{"formula": "ErIr2Al3", "sg": "P6/mmm", "xc": "ML-r²SCAN", "shear modulus μ [GPa]": 77}
{"formula": "Rb2HfO3", "sg": "Pnma", "xc": "ML-r²SCAN", "shear modulus μ [GPa]": 20.8}
{"formula": "Ba2NiHfO6", "sg": "P2_12_12", "xc": "ML-r²SCAN", "shear modulus μ [GPa]": 76}
{"formula": "Ga2V3N8", "sg": "P6_3mc", "xc": "ML-r²SCAN", "shear modulus μ [GPa]": 96}
{"formula": "Nb2Ru2InAs", "sg": "P-4m2", "xc": "ML-r²SCAN+rVV10", "shear modulus μ [GPa]": 63}
{"formula": "CdV3O7", "sg": "Pnma", "xc": "ML-r²SCAN+U", "shear modulus μ [GPa]": 33.5}
{"formula": "La4ZnIn8Ni7", "sg": "Fm-3", "xc": "ML-r²SCAN", "shear modulus μ [GPa]": 35.2}
{"formula": "Cs2NaAlAs2", "sg": "P-4m2", "xc": "ML-r²SCAN+rVV10", "shear modulus μ [GPa]": 14.3}